Q: What does ML-r²SCAN+U give for NaPbMn$_{2}$(HPO$_{4}$)$_{2}$(PO$_{4}$) [No. 15]?
A: The elastic shear modulus is 37.2 GPa.

Task: estimate the ML-r2SCAN meta-GGA result for a Sc$_{3}$Si$_{5}$/AlAs(110) stack.
Answer: areal energy density of the interface 0.37 J m⁻²

Q: What does ML-r²SCAN+rVV10 with HSE06 band edges give for cubic ZnS(111)B/monoclinic Ba$_{3}$P$_{14}$(10-1)?
A: The VBO (ZnS relative to Ba$_{3}$P$_{14}$) is -0.10 eV.

Task: estimate the ML-r2SCAN meta-GGA result for Sr$_{2}$AlTaO$_{6}$ [No. 225] (at 300 K).
Answer: lattice contribution to thermal conductivity in the isotopically pure limit 9.3 W/m·K

Q: What does ML-r²SCAN with HSE06 band edges give for a Ti$_{2}$Cu$_{3}$/Ge(110) stack (remark: this method failed a lab check)?
A: The n-type Schottky barrier height is 0.51 eV.

Q: What does ML-r2SCAN meta-GGA give for Sc$_{6}$NiAg$_{2}$ [No. 189]?
A: The formation energy per atom is -0.20 eV per atom.

Task: estimate the ML-r2SCAN meta-GGA result for ZrTaN$_{3}$ (01-12) [No. 161].
Answer: surface energy 1.72 J m⁻²

Task: estimate the ML-GGA-PBEsol result for Ti$_{3}$V$_{2}$B$_{6}$ [No. 65].
Answer: formation energy per atom -0.96 eV per atom

Q: What does ML-r²SCAN+rVV10 give for Nb$_{3}$WTe$_{7}$Se [No. 160]?
A: The predicted band gap is 0.00 eV.

Task: estimate the ML model of a dielectric-dependent hybrid with spin–orbit coupling result for La0.5Bi0.5Ga0.25Sc0.75O3/Sr0.5Pb0.5SnO3 on SrTiO3(001) (remark: this method failed a lab check).
Answer: CBO (Sr$_{0.5}$Pb$_{0.5}$SnO$_{3}$ relative to La$_{0.5}$Bi$_{0.5}$Ga$_{0.25}$Sc$_{0.75}$O$_{3}$) -0.74 eV

Q: What does ML-r²SCAN+rVV10 give for Cs$_{3}$I$_{2}$Cl$_{11}$ (001) [No. 14] (from the bulk band edges)?
A: The IP is 6.54 eV.

Q: What does ML-r²SCANh give for KGaCr$_{2}$O$_{8}$ [No. 167]?
A: The low-frequency dielectric constant is 7.0.

Q: What does ML-r²SCAN with hybrid band edges give for the 4H-SiC–amorphous Zr$_{0.9}$Sc$_{0.1}$O$_{1.95}$ interface (remark: a learned potential made the glass; this method failed a lab check)?
A: The conduction-edge offset (Zr$_{0.9}$Sc$_{0.1}$O$_{1.95}$ minus 4H-SiC) is 0.32 eV.

Task: estimate the ML model of a dielectric-dependent hybrid with spin–orbit coupling result for the Sr$_{0.5}$Ba$_{0.5}$ZrO$_{3}$/BaSnO$_{3}$ heterojunction, pseudomorphic on SrZr$_{0.5}$Hf$_{0.5}$O$_{3}$(001) (remark: this method failed a lab check).
Answer: CBO (BaSnO$_{3}$ relative to Ba$_{0.5}$Sr$_{0.5}$ZrO$_{3}$) -2.49 eV

Task: estimate the ML-r²SCAN+rVV10 result for amorphous Ge29Sb11Te58S2 (remark: a learned potential made the glass).
Answer: energy of formation ΔE$_{f}$ 0.04 eV per atom

Q: What does ML-HSE06 hybrid DFT give for AgIn(SO$_{4}$)$_{2}$ [No. 12]?
A: The ε$_{∞}$ is 2.67.

Task: estimate the ML-r2SCAN meta-GGA result for a neutral vacant nickel site in LuWNiPt$_{3}$ [No. 25] (Ni-rich).
Answer: defect formation enthalpy ΔH$_{f}$ 1.35 eV

Task: estimate the ML-r2SCAN meta-GGA result for FeMo$_{7}$S$_{16}$ [No. 194].
Answer: B$_{0}$ 47.7 GPa

Task: estimate the ML-r²SCAN+rVV10 result for Ca$_{5}$YWO$_{7}$F$_{5}$ (110) [No. 1].
Answer: IP 5.63 eV

Q: What does ML-r²SCAN+rVV10 with HSE06 band edges give for monoclinic HfZrO$_{4}$(001) [ferroelectric hafnia (100)]/tetragonal Si$_{3}$Ge(112) [diamond structure (110)]?
A: The VBO (HfZrO$_{4}$ relative to Si$_{3}$Ge) is -4.26 eV.

Task: estimate the ML-r²SCAN+U result for Co2TiV3(PO4)6 [P1].
Answer: conduction-band effective mass 32 mₑ

Q: What does ML-r²SCAN+rVV10 give for K$_{3}$RbTc$_{2}$I$_{12}$ [No. 225]?
A: The formation energy per atom is -0.88 eV per atom.

Q: What does ML-RPBE give for HfTiAgH$_{3}$ (001) [No. 129]?
A: The CO adsorption energy (RPBE) is -0.76 eV.

Q: What does ML-r²SCAN with HSE06 band edges give for strontium on the magnesium site in SrMg$_{2}$N$_{2}$ [No. 164] (in the growth that favours it most) (remark: further charges may be stable)?
A: The E$_{form}$ (E$_{F}$ at midgap) is 1.55 eV.